ML-r²SCAN gives Ba2LaSbO6 [C2/m] a hole mass of 3.0 m₀. ML-r²SCAN predicts that Y11Tm5O24 [#1] has a hole mass of 6 m₀.